Surrogate-model predictions

low quartz (silica), Cu at an interstitial site next to Cu at an interstitial site (Cu_{i}–Cu_{i}) by ML-HSE06 hybrid DFT → binding energy of the complex (Fermi energy at the conduction band edge, energy released on pairing) 0.05 eV
hexagonal La2O3 (P-3m1), C on O's site next to Sn on La's site by ML-estimated HSE06 hybrid DFT → binding energy of the complex (Fermi energy at mid-gap, energy released on pairing) 1.27 eV
monoclinic zirconia (P21/c, No. 14), substitutional Li on the Zr site next to substitutional As on the O site (Li_{Zr}–As_{O}) by ML-HSE06 hybrid DFT → binding energy of the complex ((As_{O}-Li_{Zr})′′′′ from As_{O}′ + Li_{Zr}′′′, energy released on pairing) -0.17 eV
molybdenite (molybdenum disulfide) (P63/mmc, No. 194), H at an interstitial site next to substitutional Sc on the Mo site (H_{i}–Sc_{Mo}) by ML-predicted HSE06 hybrid DFT → binding energy of the complex (neutral defects, energy released on pairing) 1.77 eV
2H-aluminum nitride, substitutional Sn on the Al site next to substitutional I on the N site (Sn_{Al}–I_{N}) by ML-HSE06 hybrid DFT → binding energy of the complex (neutral defects, energy released on pairing) 1.62 eV
zincblende gallium arsenide, substitutional Re on the Ga site next to substitutional F on the As site (Re_{Ga}–F_{As}) by ML-HSE06 hybrid DFT → binding energy of the complex ((F_{As}-Re_{Ga})^{×} from F_{As}^{×} + Re_{Ga}^{×}, energy released on pairing) 0.99 eV
ordered Hf0.5Zr0.5O2 (Pc, No. 7), Cr at an interstitial site next to substitutional Ga on the Zr site (Cr_{i}–Ga_{Zr}), ordered alloy phase by ML-estimated HSE06 hybrid DFT → binding energy of the complex ((Ga_{Zr}-Cr_{i})^{•} from Ga_{Zr}′ + Cr_{i}^{••}, energy released on pairing) 1.14 eV
carbon (Fd-3m, No. 227), substitutional P impurity next to a substitutional Bi impurity (P_{C}–Bi_{C}) by ML-estimated HSE06 hybrid DFT → binding energy of the complex ((Bi_{C}-P_{C})′ from Bi_{C}′ + P_{C}^{×}, energy released on pairing) 0.68 eV
IGZO (P2/m, No. 10), substitutional Sr on the Ga site next to substitutional Ge on the In site (Sr_{Ga}–Ge_{In}), ordered alloy phase by ML-HSE06 hybrid DFT → binding energy of the complex ((Ge_{In}-Sr_{Ga})^{•} from Ge_{In}^{•} + Sr_{Ga}^{×}, energy released on pairing) 0.41 eV
cubic indium oxide, substitutional Na on the In site next to substitutional Be on the In site (Na_{In}–Be_{In}) by estimated HSE06 hybrid DFT → binding energy of the complex ((Be_{In}-Na_{In})′ from Be_{In}^{×} + Na_{In}′, energy released on pairing) 1.39 eV
disilicon dinitride oxide (Cmc21, No. 36), Cr at an interstitial site next to substitutional Ba on the Si site (Cr_{i}–Ba_{Si}) by ML-estimated HSE06 hybrid DFT → binding energy of the complex (neutral defects, energy released on pairing) 4.22 eV
2H-tungsten diselenide, substitutional Fe on the W site next to substitutional Ba on the W site (Fe_{W}–Ba_{W}) by ML-predicted HSE06 hybrid DFT → binding energy of the complex (Fermi energy at the conduction band edge, energy released on pairing) -0.52 eV
zirconium silicate (I41/amd, No. 141), substitutional La on the Zr site next to substitutional Be on the Zr site (La_{Zr}–Be_{Zr}) by surrogate HSE06 hybrid DFT → binding energy of the complex ((Be_{Zr}-La_{Zr})^{×} from Be_{Zr}^{•} + La_{Zr}′, energy released on pairing) 1.37 eV
wurtzite zinc oxide, substitutional Si on the Zn site next to substitutional C on the Zn site (Si_{Zn}–C_{Zn}) by surrogate HSE06 hybrid DFT → binding energy of the complex ((C_{Zn}-Si_{Zn})^{••} from C_{Zn}^{×} + Si_{Zn}^{••}, energy released on pairing) 0.68 eV
wurtzite gallium nitride, Ga interstitial next to substitutional Be on the Ga site (Ga_{i}–Be_{Ga}) by surrogate HSE06 hybrid DFT → binding energy of the complex ((Be_{Ga}-Ga_{i})^{×} from Be_{Ga}′ + Ga_{i}^{•}, energy released on pairing) 2.3 eV
zincblende Si0.5Ge0.5, substitutional Bi on the Ge site next to substitutional B on the Si site (Bi_{Ge}–B_{Si}), ordered alloy phase by ML-HSE06 hybrid DFT → binding energy of the complex (neutral defects, energy released on pairing) 1.66 eV
monoclinic HfO2 (P21/c), F on O's site next to Nb on Hf's site by ML-estimated HSE06 hybrid DFT → binding energy of the complex (neutral defects, energy released on pairing) 1.45 eV
β-silicon nitride, Li at an interstitial site next to H at an interstitial site (Li_{i}–H_{i}) by ML-estimated HSE06 hybrid DFT → binding energy of the complex ((H_{i}-Li_{i})^{×} from H_{i}′ + Li_{i}^{•}, energy released on pairing) 1.4 eV
α-Al2O3 (R-3c), Te on O's site next to Zn on Al's site by ML-HSE06 hybrid DFT → binding energy of the complex ((Te_{O}-Zn_{Al})^{•} from Te_{O}^{••} + Zn_{Al}′, energy released on pairing) 1.72 eV
hafnon (hafnium silicate), F at an interstitial site next to substitutional P on the O site (F_{i}–P_{O}) by estimated HSE06 hybrid DFT → binding energy of the complex ((P_{O}-F_{i})^{••••} from P_{O}^{•••••} + F_{i}′, energy released on pairing) 4.07 eV
CuAu-type In0.5Ga0.5As, Li at an interstitial site next to substitutional F on the As site (Li_{i}–F_{As}), ordered alloy phase by estimated HSE06 hybrid DFT → binding energy of the complex (neutral defects, energy released on pairing) 0.47 eV
monoclinic gallium oxide, substitutional Re on the Ga site next to substitutional Ca on the Ga site (Re_{Ga}–Ca_{Ga}) by ML-predicted HSE06 hybrid DFT → binding energy of the complex ((Ca_{Ga}-Re_{Ga})^{•} from Ca_{Ga}′ + Re_{Ga}^{••}, energy released on pairing) 0.93 eV
4H-SiC (P63mc), Cl on Si's site next to Sn on C's site by ML-HSE06 hybrid DFT → binding energy of the complex ((Cl_{Si}-Sn_{C})′ from Cl_{Si}′ + Sn_{C}^{×}, energy released on pairing) 1.74 eV
cubic boron nitride, substitutional S on the N site next to substitutional Na on the B site (S_{N}–Na_{B}) by ML-predicted HSE06 hybrid DFT → binding energy of the complex ((Na_{B}-S_{N})^{×} from Na_{B}′ + S_{N}^{•}, energy released on pairing) 1.58 eV
diamond cubic silicon, O at an interstitial site next to O at an interstitial site (O_{i}–O_{i}) by estimated HSE06 hybrid DFT → binding energy of the complex (neutral defects, energy released on pairing) 0.64 eV
argutite (germanium dioxide), Ni at an interstitial site next to substitutional As on the Ge site (Ni_{i}–As_{Ge}) by ML-estimated HSE06 hybrid DFT → binding energy of the complex (neutral defects, energy released on pairing) 0.69 eV
C-type yttrium oxide, Li at an interstitial site next to F at an interstitial site (Li_{i}–F_{i}) by ML-predicted HSE06 hybrid DFT → binding energy of the complex (neutral defects, energy released on pairing) 4.65 eV
wurtzite BeO (P63mc), As on Be's site next to interstitial O by ML-HSE06 hybrid DFT → binding energy of the complex (neutral defects, energy released on pairing) 3.25 eV